Estimated by a model fitted to DFT

crystal	space group	system	theory	binding energy at E_F = the conduction band's bottom [eV]
monoclinic HfO2	P21/c	nearest-neighbour configuration of a single Hf interstitial and Zr occupying one Hf site	ML-HSE06	0.54